{"compound": "YZn contact on GaAs(110)", "method": "ML-r2SCAN with HSE06 band edges", "remark": "this method failed a lab check", "electron barrier height [eV]": 0.45}
{"compound": "V contact on GaN(0001)", "method": "ML-r2SCAN with HSE06 band edges", "remark": "this method failed a lab check", "electron barrier height [eV]": 0.45}